Machine-learning estimates, not calculations

crystal  space group  case  method  remark  trap level E<sub>t</sub> − E<sub>v</sub> (+1/0) [eV]
monoclinic HfO2  P21/c  As on O's site next to interstitial Fe  surrogate hybrid DFT (HSE06)  shallow levels aren't counted  2.9